Output of a DFT surrogate for materials that may not exist.

- CrV$_2$TlTi$_2$O$_{12}$ (P$\bar{3}$1c): ML-r²SCAN+U θ$_D$ (from mean phonon frequency) 736 K
- cesium copper chromium fluoride (Cs$_2$Cu$_3$CrF$_{12}$) (C2/m): ML-r²SCAN+U Fermi-level density of states 0.160 per eV per atom
- Ti-Rh-Pd-Pt compound TiRhPdPt (Pmmm): ML-r2SCAN meta-GGA transverse acoustic velocity 2.96 km s⁻¹
- Bi$_2$CaSiO$_6$ (P2$_1$2$_1$2$_1$): ML-r2SCAN meta-GGA optical birefringence 0.057
- RuCo2InC (P4/mmm): ML-r2SCAN meta-GGA ε″(633 nm) 21.6
- Tl$_3$Sc$_2$Y$_4$Li$_3$S$_{12}$ (R$\bar{3}$m): ML-r²SCAN+rVV10 shifted to the HSE06 gap direct-transition absorption onset at α = 10 × 10⁴ cm⁻¹ 3.70 eV
- K3Bi2(NO3)2Cl7 (C2/m): ML-r²SCAN + SOC r2SCAN gap with SOC 3.19 eV
- Mg-Cu-In compound Mg$_8$Cu$_2$In (C2/m): ML-r2SCAN meta-GGA constant-volume specific heat capacity at 298 K 0.592 kJ/(kg K)
- SnZnP$_2$O$_7$ (P$\bar{1}$): ML-r2SCAN meta-GGA Poisson's ratio 0.225
- lanthanum nickel boride (La$_2$Ni$_9$B$_6$) (P6/mmm): ML-r2SCAN meta-GGA v$_F$,rms 3.03 ×10⁵ m/s
- indium iron tungsten oxide (In$_2$Fe$_{15}$W$_3$O$_{36}$) (Ia$\bar{3}$d): ML-r2SCAN meta-GGA Poisson's ratio 0.332
- francium cesium sodium telluride (FrCsNa$_2$Te$_2$) (Pnma): ML-r2SCAN meta-GGA r2SCAN band gap without spin-orbit coupling 2.37 eV
- Ba$_6$Ca$_3$Mg$_5$Sb$_{10}$Ir$_{12}$Pd$_5$ (P$\bar{4}$m2): ML-r²SCAN+rVV10 ε″(633 nm) 13.6
- SrGeN$_3$ (Fmm2): ML-r²SCAN+U B 84 GPa
- Pr2ZrO5 (Pnma), (001) surface: ML-r2SCAN meta-GGA filled surface-state level above E$_v$ 0.364 eV
- Li$_2$Na$_4$GeSbS$_2$ (P1): ML-r²SCAN and HSE06 largest piezoelectric energy harvesting (PEH) figure of merit 0.85 GPa
- Li4GeMnO6 (C2): ML-r²SCAN+U shifted to the HSE06 gap direct-transition absorption onset at α = 1 × 10⁴ cm⁻¹ 4.48 eV
- Cs2PbSeS (P21/m): ML-r²SCAN+rVV10 shifted to the HSE06 gap direct optical absorption coefficient α at λ = 589 nm 0.8 per μm
- LiBH$_3$ (C2/m): ML-r2SCAN meta-GGA 44 component of the elastic stiffness tensor in Voigt notation 17.3 GPa
- SbFe2O4 (I41/a): ML-r2SCAN meta-GGA 13 component of the elastic stiffness tensor in Voigt notation 96 GPa
- Ba-Ag-Zn compound BaAg$_6$Zn$_6$ (Immm): ML-r2SCAN meta-GGA imaginary dielectric function ε$_2$ (interband only) at 1 eV 48.6
- SrGd2CoO6 (P21): ML-r²SCAN+U predicted smallest valence-to-conduction band separation at the same k-point 1.40 eV
- Pt$_2$Pd$_6$Ni$_2$CoLa$_9$ (Immm): ML-r2SCAN meta-GGA imaginary dielectric function ε$_2$ (interband only) at 5 eV 8.04
- amorphous Te69Bi31 oxide: ML-r²SCAN with HSE06's shift (remark: a learned potential made the glass; this method failed a lab check) refractive index n at λ = 633 nm 2.239